Machine-learning estimates, not calculations

compound & method & remark & result \\
\hline
TaN(10-10) [P-6m2]/orthorhombic LaAsTe(100) junction & ML-estimated r2SCAN+rVV10 & this method failed a lab check: work of separation & work of interfacial separation 0.9 J/m^2 \\
tetragonal HfH2(101)/TiO2(110) [P42/mnm] junction & ML-estimated r2SCAN+rVV10 & this method failed a lab check: work of separation & work of interfacial separation 1.69 J/m^2 \\
hexagonal Sc5Ge3(0001)/hexagonal AcCl3(10-10) junction & ML-estimated r2SCAN+rVV10 & this method failed a lab check: work of separation & work of interfacial separation 0.83 J/m^2 \\
orthorhombic YAlO3(100)/cubic InAs(110) junction & ML-estimated r2SCAN+rVV10 & - & work of interfacial separation 0.61 J/m^2 \\
orthorhombic Cu2CdGeS4(010)/monoclinic LaNbO4(110) junction & ML-estimated r2SCAN+rVV10 & - & work of interfacial separation 0.61 J/m^2 \\
tetragonal MoO2(001)/orthorhombic MgB4(001) junction & ML-estimated r2SCAN+rVV10 & this method failed a lab check: work of separation & work of interfacial separation 2.28 J/m^2 \\
TiSi2(001) [Fddd]/fcc Co(100) junction & ML-estimated r2SCAN+rVV10 & - & work of interfacial separation 4.88 J/m^2 \\
MAX-phase Ti2GaN(0001)/orthorhombic Cu2CdGeS4(010) junction & ML-estimated r2SCAN+rVV10 & this method failed a lab check: work of separation & work of interfacial separation 3.05 J/m^2 \\
Al(001) on Nb2O5(111) (B-type pentoxide structure) & ML-estimated r2SCAN+rVV10 & this method failed a lab check: a work of adhesion's change between two substrates & work of separation (WoS) 1.37 J/m^2 \\
TiB(210)–Au(001) interface & ML-estimated r2SCAN+rVV10 & this method has passed no lab check, and failed one on pairs that react & work of separation (WoS) 3.22 J/m^2 \\
fcc Co(110)/cubic Nb3Al2C(100) junction & ML-estimated r2SCAN+rVV10 & - & work of interfacial separation 4 J/m^2 \\
hexagonal Ti(0001)/trigonal Nd2O2Se(0001) junction & ML-estimated r2SCAN+rVV10 & this method failed a lab check: work of separation & work of interfacial separation 2.3 J/m^2 \\
hexagonal Mo2GaC(0001)/cubic LaB6(111) junction & ML-estimated r2SCAN+rVV10 & - & work of interfacial separation 4.22 J/m^2 \\
cubic ZrRu(110)/Heusler Co2FeSi(110) junction & ML-estimated r2SCAN+rVV10 & - & work of interfacial separation 4.32 J/m^2 \\
I4/mcm Ta2Ni(110) on R-3m Bi4Se3(0001) & ML-estimated r2SCAN+rVV10 & - & work of interfacial separation 2.76 J/m^2 \\
cubic Li2Te(111)/rhombohedral Ba2NF(0001) junction & ML-estimated r2SCAN+rVV10 & - & work of interfacial separation 0.65 J/m^2 \\